Machine-learning estimates, not calculations

P63/mmc C(0001) on P3121 GaAsO4(0001) by ML-r2SCAN+rVV10 (remark: this method failed a lab check: work of separation) → separation work 0.35 J/m²
Fm-3m GeTe(100) on P63/mmc BN(0001) by ML-r2SCAN+rVV10 → separation work 0.34 J/m²
Ca(001) on HfC(001) (rock salt structure) by ML-r2SCAN+rVV10 (remark: this method has passed no lab check, and failed one on pairs that react) → ideal work of separation (W_sep) 1.58 J/m²
P63/mmc AuSn(10-11) on P-1 Fe3Al2Si3(001) by ML-r2SCAN+rVV10 (remark: this method failed a lab check: work of separation) → separation work 2.71 J/m²